ML-r2SCAN gives V2RhPd (space group P4/mmm) a volume-normalised absorption cross-section of a small spherical particle in water over 700–1350 nm of 3.36 μm²/μm³.